Surrogate-model predictions

Within ML-predicted HSE06, substitutional O on the Ga sublattice next to the Ga vacancy in β-Ga2O3 is found to have a binding energy (attraction positive) for O_Ga(+1) + v_Ga(+1) → O_Ga–v_Ga(+2) of 0.84 eV. Au on Ge's site next to B on Si's site in zinc-blende SiGe (an ordered alloy) was studied in surrogate HSE06, where its complex binding energy, Au_Ge(-1) + B_Si(-1) → Au_Ge–B_Si(-2) equals -0.33 eV. Be at a site normally held by Si immediately neighbouring Ge occupying one Si site in diamond cubic Si was studied in ML-predicted HSE06, where its binding energy (positive if they attract) (between neutral defects) equals -0.01 eV. Within surrogate HSE06, P at an O site paired with a vacant O site in α-Al2O3 is found to have a charge-conserving binding energy for P_O(+5) + v_O(+2) → P_O–v_O(+7) of -2.43 eV. Within ML-estimated HSE06, the K interstitial and one La atom in place of a host Hf atom side by side in monoclinic HfO2 is found to have a binding energy, neutral complex from neutral partners of 5.21 eV. The nearest-neighbour pair of substitutional Sn on the Zn site and Cl occupying one Se site in zinc-blende ZnSe was studied in ML-estimated HSE06, where its reaction energy gain for Cl_Se(+1) + Sn_Zn(0) + e⁻ → Cl_Se–Sn_Zn(0) equals 0.66 eV. The K_Si-Zr_Si complex in quartz (SiO2) (P3221) was studied in surrogate HSE06, where its Fermi-level-dependent binding energy at the conduction band's bottom equals -0.08 eV. A single C atom replacing N and one Sc atom in place of a host Si atom on neighbouring sites in sinoite (Si2N2O) was studied in estimated HSE06, where its binding energy when E_F lies at the valence band's top equals 1.01 eV. Fe on Zn's site next to interstitial Na in InGaZnO4 (P2/m) (an ordered alloy) was studied in estimated HSE06, where its binding energy, neutral complex from neutral partners equals 0.11 eV. Copper on the boron site paired with iodine in place of one nitrogen atom in cubic BN was studied in ML-estimated HSE06, where its pair binding energy for a Fermi level at mid-gap equals 3.16 eV. Within estimated HSE06, a nearest-neighbor pair of substitutional nitrogen on the oxygen sublattice and substitutional lithium on the scandium sublattice in bixbyite Sc2O3 is found to have a fixed-charge binding energy for Li_Sc(-1) + N_O(+4) → Li_Sc–N_O(+3) of 3.32 eV. Within surrogate HSE06, a nearest-neighbor pair of a Li atom at an interstitial site and interstitial C in diamond is found to have a binding energy of the -1 complex of 5.38 eV. Within ML-estimated HSE06, a complex of C at an As site and an extra, interstitial Ni atom in zinc-blende BAs is found to have a binding energy (positive if they attract) (Fermi level at the valence band's top) of 0.52 eV. The Al_Si-Zn_C complex in 4H-SiC was studied in estimated HSE06, where its pair binding energy at total charge +1 equals 1.55 eV. Cl substituting for S paired with a P_Mo substitution in 2H-MoS2 (P63/mmc) was studied in ML-HSE06, where its fixed-charge binding energy for Cl_S(+1) + P_Mo(-1) → Cl_S–P_Mo(0) equals 0.92 eV. The vanadium interstitial complexed with titanium-site aluminum in rutile (titanium dioxide) was studied in estimated HSE, where its pair binding energy (Fermi energy at mid-gap, positive = bound) equals 0.52 eV. Within surrogate HSE06, a single Hf vacancy paired with Sc on the Zr sublattice at nearest-neighbour distance in Hf0.5Zr0.5O2 in hafnia's polar orthorhombic form, with Hf and Zr in alternate (001) planes is found to have a binding energy (Fermi level at the host's own trapped hole's level) of 0.6 eV. Within estimated HSE06, a vacancy on the O site paired with a Na atom at an interstitial site in m-ZrO2 is found to have a binding energy (positive if they attract) (v_O(+2) + Na_i(+1) → v_O–Na_i(+3)) of -0.09 eV. Within ML-estimated HSE06, As at a Ga site paired with a Mn_Ga substitution in zinc-blende GaSb is found to have an energy gain upon As_Ga(0) + Mn_Ga(-1) → As_Ga–Mn_Ga(-1) of 0.13 eV. Zr on La's site next to interstitial H in hexagonal La2O3 was studied in ML-estimated HSE06, where its binding energy (positive if they attract) (Zr_La(+1) + H_i(-1) → Zr_La–H_i(0)) equals 0.43 eV. A complex of Hf at a Sn site and a Li_i interstitial in rutile SnO2 was studied in estimated HSE06, where its binding energy for Hf_Sn(0) + Li_i(+1) → Hf_Sn–Li_i(+1) equals 0.1 eV. Sb on Ge's site next to interstitial Li in diamond-cubic Ge (Fd-3m) was studied in ML-estimated HSE06, where its binding energy (positive if they attract) (Sb_Ge(+1) + Li_i(+1) → Sb_Ge–Li_i(+2)) equals -0.3 eV. Li on W's site next to interstitial N in bulk 2H-WSe2 was studied in ML-estimated HSE06, where its binding energy of the neutral pair equals 2.64 eV. Within surrogate HSE06, the nearest-neighbour pair of a single C interstitial and Se on the P sublattice in zinc-blende GaP (F-43m) is found to have a complex binding energy for total charge -1 of 1.22 eV.